At the ML-r²SCAN level, PtRhV6 [P4/mmm] shows a shear modulus G of 103 GPa.
According to ML-r²SCAN+U, KUNa2O7 [P4/mbm] has a shear modulus G of 24 GPa.